According to ML-r2SCAN+rVV10, the BeAl2O4(100) (olivine structure)–Ir(111) interface (remark: this method failed a lab check) has an interfacial cleavage energy of 1.52 J m⁻².
According to ML-r2SCAN+rVV10, YbAs [P2_1] has an estimated band-gap energy of 0.00 eV.
At the ML-r2SCAN level, Hf3Lu5 (0001) [P6_3/mcm] shows a surface energy of 1.36 J m⁻².
According to ML-HSE06, Fe3O2Se3 [I4/mmm] has an estimated band-gap energy of 0.00 eV.
At the ML-r2SCAN level, amorphous SiO2/HfO2 with an oxide layer of 75% Yb and 25% Gd (remark: a learned potential made the glass; this method failed a lab check; the HfO2 is largely crystalline) shows a threshold voltage shift of -0.326 V.
According to ML-HSE06, SnSiS3 (0 0 1) [Pm] (from the bulk band edges) has a VBM depth below vacuum of 5.92 eV.
According to ML-r2SCAN, GaV4Ti [Cmmm] has a K_0 of 127 GPa.
According to ML-r2SCAN, the (010) surface of Y4Ta3PC7 [Cc] has a ΔE_S* (r2SCAN) of -3.13 eV.
At the ML-r2SCAN level, a neutral N vacancy in NpCeN2Te [I4mm] (in the nitrogen-rich limit) shows a defect formation enthalpy ΔH_f of 2.27 eV.
At the ML-r2SCAN+rVV10 with HSE06 band edges level, N at the Se position in In2AgPSe2 [I-4m2] (remark: further charges may be stable) shows a (-1/0) level relative to the valence band maximum of 0.44 eV.
According to ML-r2SCAN, Ag15Ga5In4Mg28 (0 3 1) [Imm2] has a surface energy of 0.80 J m⁻².
At the ML-r2SCAN+rVV10 with HSE06 band edges level, Pna21 LiB3O5(100) on Pa-3 PtP2(110) shows a band offset VBM(film) − VBM(substrate) of -4.14 eV.
At the ML-r2SCAN level, GaPO4 [Cm] shows an ε_∞ (r2SCAN) of 2.44.
At the ML-HSE06 level, C18H14F4I2N4 [C2/m] shows an estimated band-gap energy of 3.95 eV.
According to ML-HSE06, C16H15NO2 (0 0 1) [P-1] (from the bulk band edges) has a VBM depth below vacuum of 5.62 eV.
At the ML-r2SCAN+rVV10 with HSE06 band edges level, hexagonal Ti2AlC(0001) on top of rhombohedral YOF(0001) (remark: this method failed a lab check) shows an electron barrier height of 1.54 eV.
According to ML-r2SCAN+rVV10 with HSE06 band edges, the AuAl2(111)/BiOCl monolayer junction (remark: this method failed a lab check) has an electron barrier height of -0.37 eV.
At the ML-r2SCAN level, Na2Cd3P4O14 (0 1 -1) [P-1] (from the bulk band edges) shows a VBM depth below vacuum of 7.35 eV.
According to ML-r2SCAN, Br dissolved in Cu at 650 K has a segregation free energy at grain boundaries (ΔF_seg) of -1.13 eV.
According to ML-HSE06, Si at the N position in Ge3N4 [Fd-3m] (remark: further charges may be stable) has a (0/+1) level relative to the valence band maximum of 2.37 eV.
According to ML-r2SCAN+rVV10, BiLaS3 [Pnma] has a heat of formation of -1.50 eV atom⁻¹.
At the ML-r2SCAN+rVV10 with HSE06 band edges level, the SiC(10−10) (4H structure)–Ca(001) interface shows an electron barrier height of 1.74 eV.
According to ML-r2SCAN, CoGa2CaO5 [P-1] has an isotropic average of the lattice thermal conductivity tensor at 300 K without isotopic disorder (phonon Boltzmann equation, r2SCAN meta-GGA) of 5.4 W m-1 K-1.
According to ML-r2SCAN+rVV10, Sn2Ga2O5 [Ccc2] has a heat of formation of -1.74 eV atom⁻¹.